Formula, Symmetry, System, Method, Electron work function [eV]
tantalum chromium carbide Ta2Cr2C3, "C2/m, no. 12", (001) slab, ML-r2SCAN+rVV10, 4.1
Zr4Cu4PtRh, Pmn21, (110) surface, ML-r2SCAN, 3.8
Sc6SnS4, Cmcm, (100) surface, ML-r2SCAN, 3.1
Gd-Pb compound GdPb, "Pm-3m, no. 221", (210) slab, ML-r2SCAN, 3.5
SMn2Sn4, Immm, (010) surface, ML-r2SCAN, 4.3
Sc-Rh-Pt compound ScRhPt6, "P4/mmm, no. 123", (001) slab, ML-r2SCAN, 5.1
ZrInPt, Pnma, (012) surface, ML-r2SCAN, 4.0
TcPd, P21/m, (100) surface, ML-r2SCAN, 4.8